Within ML-r²SCAN, a ScNi₂/BeTe(110) stack is found to have an interface energy of 0.3 J/m². a WB/AlGaSb₂(110) stack was studied in ML-r²SCAN, where its interface energy equals 1.5 J/m². a ScB₂/GaAs(100) stack was studied in ML-r²SCAN, where its interface energy equals 0.9 J/m². a Ti₅Sn₃/Si(100) stack was studied in ML-r²SCAN, where its interface energy equals 0.2 J/m². Within ML-r²SCAN, a NbZn₃/6H-SiC(0001̄) stack is found to have an interface energy of 1.7 J/m². an ErS/BAs(110) stack was studied in ML-r²SCAN, where its interface energy equals 0.5 J/m². a Ru₂Si/4H-SiC(0001) stack was studied in ML-r²SCAN, where its interface energy equals 1.5 J/m². a V₃Ir/c-BN(001) stack was studied in ML-r²SCAN, where its interface energy equals 3.7 J/m².